Q: What does ML-r²SCAN+rVV10 give for monolayer GaTe on Pd(100)?
A: The unrelaxed interfacial cleavage energy is 1.57 J/m^2.

Q: What does ML-r2SCAN give for Rb₅Cd₂Tl₁₁ (space group Cmmm)?
A: The formation energy from the elements is -0.17 eV/atom.

Q: What does ML-r2SCAN give for GeTaFeO₆ (space group C2)?
A: The shear elastic modulus is 101 GPa.

Task: estimate the ML-r²SCAN+rVV10 result for C₄H₄Br₂O₄ (space group P2₁/c).
Answer: predicted electronic band gap 3.52 eV

Task: estimate the ML-r2SCAN result for KBa₁₂HBr₅F₂₁ (space group P-1) (remark: without LO-TO splitting).
Answer: highest-frequency Γ mode without LO–TO splitting 979 1/cm

Q: What does an ML model of the study of adsorption in HSE06+D4 (starting from r²SCAN's structures) give for the MgCu4Sn-type YNi₄Mg (1 1 1) surface?
A: The adsorption energy E_ads of OH calculated using HSE06 with the D4 dispersion correction is -1.69 eV.

Q: What does ML-r2SCAN give for Ag and Co on each other's sites in AgCo2Se4 (space group Fd-3m) (charge: 0)?
A: The swap energy ΔE_swap for two nearby atoms is 1.26 eV.

Q: What does ML-r2SCAN give for LaHf₂Fe₂Ru (space group P2/m)?
A: The shear elastic modulus is 44.0 GPa.

Q: What does an ML model of a dielectric-dependent hybrid with spin–orbit coupling give for a LaAlₓY₁₋ₓO₃ (x = 0.5)/PbTiO₃ heterostructure, coherently strained to (001)-oriented Sr₀.₅Pb₀.₅HfO₃ (remark: this method failed a lab check)?
A: The valence-band offset (first layer minus the second layer) is -1.10 eV.

Q: What does ML-r²SCAN+rVV10 give for amorphous La66Ti22P12 oxide (remark: a learned potential made the glass)?
A: The E-modulus is 80 GPa.

Q: What does ML-r2SCAN give for Y₂Ru₅Be₉ (space group Cm)?
A: The formation energy from the elements is -0.30 eV/atom.

Task: estimate the ML-RPBE result for the Sc₃AlO₆ (11-23) surface (space group R-3).
Answer: E_ads(H) from RPBE 0.71 eV

Task: estimate the ML-HSE06 with spin–orbit coupling result for a ZnS₁₋ₓTeₓ (x = 0.3125)/Al₀.₃₇₅Ga₀.₆₂₅As₀.₉₃₇₅Sb₀.₀₆₂₅ heterostructure, coherently strained to (001)-oriented InP (remark: this method failed a lab check).
Answer: valence-band offset (first layer minus the second layer) -0.44 eV

Task: estimate the ML-r²SCAN+rVV10 result for cubic CsCl(110) on top of cubic CdSe(110) (remark: this method failed a lab check).
Answer: W_sep 0.35 J/m^2

Q: What does ML-r²SCAN+rVV10 give for Cd₂AlAsS₂ (space group Imm2)?
A: The shear elastic modulus is 22.9 GPa.

Q: What does ML-r2SCAN give for a-TiYZrOx (Ti:Y:Zr = 67:27:6) (remark: a learned potential made the glass)?
A: The static dielectric constant ε0 is 26.8.

Task: estimate the ML-r²SCAN+rVV10 result for monolayer GeSe on NiSi2(111).
Answer: unrelaxed interfacial cleavage energy 1.09 J/m^2

Task: estimate the ML-r²SCAN+rVV10 result for amorphous As4S52Te44 (remark: a learned potential made the glass).
Answer: material density 4.15 g/cm³

Task: estimate the ML-r2SCAN result for CaFe₂RhO₆ (space group P2₁/c).
Answer: shear elastic modulus 76 GPa

Task: estimate the ML-r²SCAN+rVV10 result for P4/nmm CaHCl(001) on R-3m SrCN2(01-12) (remark: this method failed a lab check).
Answer: W_sep 0.34 J/m^2

Q: What does ML-r²SCAN+rVV10 give for FeRhPtGa (space group I-4m2)?
A: The formation energy from the elements is -0.50 eV/atom.

Q: What does ML-r2SCAN give for SrPd₆In₆ (space group Immm)?
A: The predicted electronic band gap is 0.00 eV.

Task: estimate the ML-HSE06 result for interstitial molybdenum (Moᵢ) in AlMo₄Se₈ (space group F-43m) (remark: further charges may be stable).
Answer: ε(+1/0) − Ev 0.81 eV

Task: estimate the ML-PBEsol result for LuFe₄B (space group P6/mmm).
Answer: electrical resistivity at 300 K 29.2 uOhm cm